K2SrBe2Cl8 (Pc) was studied in ML-r2SCAN, where its estimated band gap equals 6.38 eV.